Estimates for ideal, clean interfaces

HfN (100) with a fcc Co (100) overlayer by estimated r²SCAN+rVV10 → work of separation 3 J/m²
TaAs (101) with a TiSi2 (021) [Cmcm] overlayer by estimated r²SCAN+rVV10 → work of separation 2.8 J/m²
NbB2 (10-11) with a ZrW2 (110) overlayer by estimated r²SCAN+rVV10 → work of separation 4.5 J/m²
NbIr3 (100) with a V3B2 (110) overlayer by estimated r²SCAN+rVV10 → work of separation 6 J/m²